All values below are estimates from a machine-learned model of what the named method would give, not calculations or measurements. Some random noise has been added.

This section concerns the (H(O) + Cr(Sn)) complex in rutile tin(IV) oxide, whose Eb for neutral pair from neutral constituents (> 0 is attractive) in estimated hybrid DFT (HSE06) is 0.8 eV.
The short answer is that the estimated DFT (r2SCAN) interface segregation energy (lowest-energy interface site minus semiconductor bulk site) for an interstitial Co atom at the junction of YGe (CrB type) and SiGe (110) (remark: an idealized interface) is -1.5 eV.
With estimated hybrid DFT (HSE06), the pairing energy for neutral defects (positive = bound) for a substitutional iron impurity at the silicon site neighboring a substitutional tin impurity at the silicon site in zinc-blende SiGe (F-43m, No. 216, modeled as an ordered alloy) is 0.6 eV.
If estimated hybrid DFT (HSE06) is used for a single SbBeV defect in diamond cubic Si (Fd-3m), the resulting overall cluster binding energy (all species neutral, positive when more stable than the fully separated parts) is about 3.8 eV.
In the estimated DFT (r2SCAN) description of Pt (001)/RuO2 (101) (rutile structure) with 5.5e14 atoms/cm² of O between film and substrate (remark: not checked against measurements), the impurity-modified work of separation is 1.39 J m-2.
The binding energy for neutral pair from neutral constituents (energy released on pairing) that estimated hybrid DFT (HSE06) assigns to a complex of the Fe interstitial and a missing C atom in 4H-silicon carbide (P6_3mc) is 4.38 eV.
For a system consisting of Y3Ge5 on Si (111) with In at a site normally held by Si at the interface (remark: an idealized interface), the estimated DFT (r2SCAN) segregation energy (best interface site versus semiconductor bulk, negative values favour pile-up) is -1.5 eV.
The estimated hybrid DFT (HSE06) functional places the binding energy (positive if they attract) (between neutral defects) for Mg substituting for In next to Si substituting for As (Mg_In–Si_As) in CuAu-I ordered In0.5Ga0.5As (alloy in an ordered configuration) at 0.0 eV.
With exchange and correlation described by estimated DFT (r2SCAN), the segregation energy (dopant energy at the best interface site minus that inside the semiconductor) for an extra W atom between lattice sites at the junction of Nb3Ge and Si (111) (remark: an idealized interface) is about -2.8 eV.
Question: For Na at an interstitial site bound to a complex of one vacancy and four As on adjoining lattice sites in diamond-cubic Ge (Fd-3m), what is the interstitial binding energy (relative to the existing neutral cluster and a distant neutral interstitial, positive if bound) in estimated hybrid DFT (HSE06)? Answer: 1.7 eV.
When Ta on Si's site next to interstitial F in diamond cubic Si (Fd-3m) is treated with estimated hybrid DFT (HSE06), the pairing energy for neutral pair from neutral constituents (positive means attraction) is 1.8 eV.
The short answer is that the estimated hybrid DFT (HSE06) complex binding energy (neutral pair from neutral constituents, energy cost of separating the pair) for S on Ge's site next to interstitial Al in zinc-blende SiGe (F-43m, an ordered alloy) is 2.6 eV.
In the estimated hybrid DFT (HSE06) description of the 1NN complex of Te substituting for Se with substitutional As on the Se site in 1L MoSe2, the pairing energy (isolated neutral defects minus neutral pair, positive if bound) is 0.4 eV.
The estimated DFT (r2SCAN) result for the interfacial dopant segregation energy of a substitutional Al atom at the boundary between Si (001) and a film of amorphous La2O3 (remark: an idealized interface; a learned potential made the glass) is -1.5 eV.
The estimated hybrid DFT (HSE06) prediction for the binding energy (positive if they attract) (between neutral defects) of Ta on Zn's site next to vanadium on Zn's site in ZnTe (F-43m) is about 1.4 eV.
Result for one N atom in an interstitial position at the buried interface of Ni4B3-covered Si (001) (remark: an idealized interface), estimated DFT (r2SCAN) level, segregation energy (dopant energy at the best interface site minus that inside the semiconductor): -2.16 eV.
